Estimates for ideal, clean interfaces

{"compound": "tetragonal HfO2(001) with a hexagonal YCu5(0001) overlayer", "method": "ML-estimated r2SCAN+rVV10", "remark": "this method failed a lab check: work of separation", "interface separation energy [J m-2]": 1.55}
{"compound": "orthorhombic AuSn4(001) with a cubic Fe3Si(111) overlayer", "method": "ML-estimated r2SCAN+rVV10", "interface separation energy [J m-2]": 2.74}
{"compound": "SnSe(111) (Cmcm) with a tetragonal AgAlTe2(103) overlayer", "method": "ML-estimated r2SCAN+rVV10", "interface separation energy [J m-2]": 0.48}
{"compound": "R-3 MgTiO3(0001) on Pa-3 RuTe2(111)", "method": "ML-estimated r2SCAN+rVV10", "interface separation energy [J m-2]": 0.5}
{"compound": "F-43m GaN(100) on P-4m2 InGaSb2(001) [zincblende (100)]", "method": "ML-estimated r2SCAN+rVV10", "interface separation energy [J m-2]": 2.73}
{"compound": "Tl(0001) on ZrO2(210) (polar orthorhombic hafnia structure)", "method": "ML-estimated r2SCAN+rVV10", "remark": "this method failed a lab check: a work of adhesion's change between two substrates", "work of interfacial separation per unit area [J m-2]": 0.61}
{"compound": "tetragonal Ir3Si(110) with a tetragonal TiH2(101) overlayer", "method": "ML-estimated r2SCAN+rVV10", "interface separation energy [J m-2]": 4.04}
{"compound": "orthorhombic ZrSi2(021) with a rhombohedral PdCoO2(0001) overlayer", "method": "ML-estimated r2SCAN+rVV10", "interface separation energy [J m-2]": 5.02}
{"compound": "hexagonal BaNiO3(10-10) with a hexagonal NbGe2(0001) overlayer", "method": "ML-estimated r2SCAN+rVV10", "remark": "this method failed a lab check: work of separation", "interface separation energy [J m-2]": 0.85}
{"compound": "cubic MgCu2(111) with a cubic Co(111) overlayer", "method": "ML-estimated r2SCAN+rVV10", "interface separation energy [J m-2]": 3.61}
{"compound": "cubic Sr3BiN(110) with a cubic CoSi2(110) overlayer", "method": "ML-estimated r2SCAN+rVV10", "remark": "this method failed a lab check: work of separation", "interface separation energy [J m-2]": 1.36}
{"compound": "orthorhombic ScAlO3(100) with a cubic Ag(111) overlayer", "method": "ML-estimated r2SCAN+rVV10", "remark": "this method failed a lab check: work of separation", "interface separation energy [J m-2]": 0.94}
{"compound": "TiSi2(010) (Fddd) with a hexagonal Zr5Al3C(0001) overlayer", "method": "ML-estimated r2SCAN+rVV10", "interface separation energy [J m-2]": 3.79}
{"compound": "cubic TaN(100) with a hexagonal Be(0001) overlayer", "method": "ML-estimated r2SCAN+rVV10", "interface separation energy [J m-2]": 2.63}
{"compound": "Al(111)/Nb-terminated Nb2AlC(0001)", "method": "ML-estimated r2SCAN+rVV10", "remark": "this method has passed no lab check, and failed one on pairs that react", "work of interfacial separation per unit area [J m-2]": 3.96}
{"compound": "cubic CdS(100) with a cubic ScPt3(110) overlayer", "method": "ML-estimated r2SCAN+rVV10", "remark": "this method failed a lab check: work of separation", "interface separation energy [J m-2]": 2.37}
{"compound": "cubic Ir(111) with a cubic TiN(100) overlayer", "method": "ML-estimated r2SCAN+rVV10", "interface separation energy [J m-2]": 2.87}
{"compound": "rhombohedral CaCO3(0001) with a cubic Al(111) overlayer", "method": "ML-estimated r2SCAN+rVV10", "remark": "this method failed a lab check: work of separation", "interface separation energy [J m-2]": 0.5}
{"compound": "cubic Pt(111) with an orthorhombic WP2(010) overlayer", "method": "ML-estimated r2SCAN+rVV10", "interface separation energy [J m-2]": 3.15}
{"compound": "Fm-3m VH2(110) on I4/mmm In(001)", "method": "ML-estimated r2SCAN+rVV10", "interface separation energy [J m-2]": 1.48}
{"compound": "cubic HfIr3(111) with a cubic SrHg(110) overlayer", "method": "ML-estimated r2SCAN+rVV10", "interface separation energy [J m-2]": 2.53}
{"compound": "tetragonal CuInS2(101) with an orthorhombic KCuO2(010) overlayer", "method": "ML-estimated r2SCAN+rVV10", "interface separation energy [J m-2]": 0.24}
{"compound": "Pnma NdGaO3(100) on Cmc21 ZrGeTe4(010)", "method": "ML-estimated r2SCAN+rVV10", "interface separation energy [J m-2]": 0.45}
{"compound": "P-62m TaN(10-10) on P3121 Se(10-10)", "method": "ML-estimated r2SCAN+rVV10", "remark": "this method failed a lab check: work of separation", "interface separation energy [J m-2]": 2.69}